Estimates, from a fitted model

# ML-estimated melting point [K]; ML-estimated bulk modulus [GPa]; ML-estimated heat of formation [eV/atom]; ML-estimated atomic volume [Å³]; ML-estimated Debye temperature [K]
Fe4Ru2O9: 1597 210 -1.50 10.3 520
SnZn2: 602 57 -0.01 21 250
Cl3In: 681 13 -1.40 27 170
Pr26Rh8In9: 1078 52 -0.60 28 180
Ba3P9IrN8O15: 1341 66 -1.99 13.6 400
K9Nd3ZnCl20: 893 19 -2.35 30 200
LiBH6C4O2I4: 527 10 -0.50 18.2 160
triclinic Li2Te2O7 (space group P-1, triclinic): 1149 90 -1.50 10.9 470
Pt1.22Rb0.78: 1231 53 -0.15 26 150
Al2As: 1148 69 -0.28 19.3 350
LaTl3O6: 1534 140 -1.56 14.8 280
RuS1.755Se0.195: 1791 180 -0.69 15.0 520
BaGa2SnS6: 1281 38 -1.16 24 250
cubic gallium monoxide (space group Fm-3m, cubic): 1564 120 -1.92 13.2 380
Ba2Mg6Fe2Sn5: 1159 46 -0.35 25 240
BaIn4O7: 1939 140 -2.11 14.0 370